Estimates for ideal, clean interfaces

| crystal | theory | work of separation [J/m^2] |
|---|---|---|
| hexagonal Hf5Ge3(10-10) on orthorhombic FeB(210) | ML-estimated r2SCAN+rVV10 | 3.85 |